| Compound | Symmetry | Method | Pugh ratio (K/G) |
|---|---|---|---|
| ThGe$_6$ | Cmcm, #63 | ML-DFT-r2SCAN | 1.66 |